Surrogate-model predictions

1. hexagonal Li3P (0001)/rhombohedral SbI3 (0001) interface: estimated r²SCAN+rVV10 ideal work of separation 0.46 J/m²
2. Au (001) bonded to NbN (001) (rock salt type): estimated r²SCAN+rVV10 (remark: this method has passed no lab check, and failed one on pairs that react) ideal work of separation 1.95 J/m²